| compound | functional | valence offset (film less substrate) [eV] |
|---|---|---|
| CaF2(111) (Fm-3m)/Bi2Te2S(0001) (R-3m) heterojunction, lattice match 2 | ML-r2SCAN+rVV10 with HSE06 band edges | -4.31 |
| CaCd2P2(0001) (P-3m1)/GeO2(110) (P4_2/mnm) heterojunction, lattice match 2 | ML-r2SCAN+rVV10 with HSE06 band edges | 3.62 |
| PbTiO3(210) (P4mm)/CsF(100) (Fm-3m) heterojunction | ML-r2SCAN+rVV10 with HSE06 band edges | 3.22 |
| Sc2Si2O7(110) (C2/m)/Sr2ZnN2(001) (I4/mmm) heterojunction | ML-r2SCAN+rVV10 with HSE06 band edges | -3.88 |
| C2/m Y2Si2O7(010) on R-3m Bi2Te2S(0001) | ML-r2SCAN+rVV10 with HSE06 band edges | -1.30 |
| R-3c AlF3(01-12) on P3221 SiO2(10-10) | ML-r2SCAN+rVV10 with HSE06 band edges | -1.81 |
| P42/mnm SnO2(100) on Fm-3m KBr(100) | ML-r2SCAN+rVV10 with HSE06 band edges | -0.95 |
| Ta2O5(100) (C2/c)/CaMg2N2(0001) (P-3m1) heterojunction | ML-r2SCAN+rVV10 with HSE06 band edges | -2.88 |